AgMn₂Ge₂ (C2/m, no. 12) by ML-DFT (r2SCAN) -> hyperbolic bandwidth 0.000 eV